Estimates for ideal, clean interfaces

crystal	functional	remark	work of separation per unit area [J/m2]
TiAl3(001)/CuAlSe2(110) interface	ML-predicted r2SCAN+rVV10	this method failed a lab check: work of separation	1.63
Pm-3m SrZrO3(100) on P213 RuSi(100)	ML-predicted r2SCAN+rVV10	-	1.56
TlAgTe(100)/AlGaN2(100) [wurtzite (11-20)] interface	ML-predicted r2SCAN+rVV10	-	0.67
R-3m PdCoO2(01-12) on Fm-3m ThN(100)	ML-predicted r2SCAN+rVV10	-	3.12